Neural-network predictions for real and hypothetical materials (not simulated directly):

Na(110) on SiO2(0001) (quartz structure); ML-r2SCAN+rVV10 with HSE06 band edges; electron barrier 0.83 eV
Sn(100) on In2O3(01−12) (corundum structure); ML-r2SCAN+rVV10 with HSE06 band edges; electron barrier -0.35 eV
Cu2O(111)/Ag(001) interface; ML-r2SCAN+rVV10 with HSE06 band edges; electron barrier 0.94 eV
Bi(0001) on Si3N4(10−10) (β-silicon nitride structure); ML-r2SCAN+rVV10 with HSE06 band edges; electron barrier 3.46 eV
Ir(111) on BaSO4(001) (baryte structure); ML-r2SCAN+rVV10 with HSE06 band edges; electron barrier 4.75 eV
MgO(001)/NiAl(110) interface; ML-r2SCAN+rVV10 with HSE06 band edges; electron barrier 3.59 eV
B2O3(01−11)/Pd(111) interface; ML-r2SCAN+rVV10 with HSE06 band edges; electron barrier 3.77 eV
Ir(001) on Y2Si2O7(111) (thortveitite structure); ML-r2SCAN+rVV10 with HSE06 band edges; electron barrier 2.97 eV
BaF2(110)/TiN(001) interface; ML-r2SCAN+rVV10 with HSE06 band edges; electron barrier 1.92 eV
Ta3N5(110)/Ta(110) interface; ML-r2SCAN+rVV10 with HSE06 band edges; electron barrier 0.28 eV
TiO2-terminated BaTiO3(001)/Au(111) interface; ML-r2SCAN+rVV10 with HSE06 band edges; electron barrier 0.54 eV
La-terminated La2SiO5(010)/Ta(110) interface; ML-r2SCAN+rVV10 with HSE06 band edges; electron barrier 1.79 eV
BaWO4(001)/Os(0001) interface; ML-r2SCAN+rVV10 with HSE06 band edges; electron barrier 2.21 eV
Sn-terminated SrSnO3(010)/Sb(0001) interface; ML-r2SCAN+rVV10 with HSE06 band edges; electron barrier 1.05 eV
HfGeO4(001)/Sn(100) interface; ML-r2SCAN+rVV10 with HSE06 band edges; electron barrier 1.59 eV
baddeleyite-type ZrO2(001)/Os(0001) interface; ML-r2SCAN+rVV10 with HSE06 band edges; electron barrier 1.71 eV
Y2O3(110)/Pb(001) interface; ML-r2SCAN+rVV10 with HSE06 band edges; electron barrier 2.40 eV
LaInO3(100)/Ta(110) interface; ML-r2SCAN+rVV10 with HSE06 band edges; electron barrier 0.65 eV
SrF2(111)/Co(0001) interface; ML-r2SCAN+rVV10 with HSE06 band edges; electron barrier 3.45 eV
Rh(111) on MgF2(100) (rutile structure); ML-r2SCAN+rVV10 with HSE06 band edges; electron barrier 3.15 eV
corundum-type Ga2O3(11−20)/NiAl(110) interface; ML-r2SCAN+rVV10 with HSE06 band edges; electron barrier 0.46 eV
Ca-terminated CaSnO3(010)/Zn(0001) interface; ML-r2SCAN+rVV10 with HSE06 band edges; electron barrier 0.59 eV
Pd(001) on TiO2-ended SrTiO3(001) (cubic perovskite structure); ML-r2SCAN+rVV10 with HSE06 band edges; electron barrier 0.77 eV
CaSnO3(001)/CuPd(110) interface; ML-r2SCAN+rVV10 with HSE06 band edges; electron barrier 1.12 eV
Re(0001) on BaO(001) (rock salt structure); ML-r2SCAN+rVV10 with HSE06 band edges; electron barrier 0.95 eV
Rh(001) on SrHfO3(001) (orthorhombic perovskite structure); ML-r2SCAN+rVV10 with HSE06 band edges; electron barrier 2.43 eV
α-cristobalite-type SiO2(001)/Ag(111) interface; ML-r2SCAN+rVV10 with HSE06 band edges; electron barrier 3.51 eV
NaF(001)/Ti(0001) interface; ML-r2SCAN+rVV10 with HSE06 band edges; electron barrier 1.82 eV
BaSO4(001)/V(110) interface; ML-r2SCAN+rVV10 with HSE06 band edges; electron barrier 2.74 eV
ScN(001)/Pb(001) interface; ML-r2SCAN+rVV10 with HSE06 band edges; electron barrier -0.13 eV
Bi2O3(−101)/CuZn(110) interface; ML-r2SCAN+rVV10 with HSE06 band edges; electron barrier 1.50 eV
CaWO4(001)/Al(111) interface; ML-r2SCAN+rVV10 with HSE06 band edges; electron barrier 0.79 eV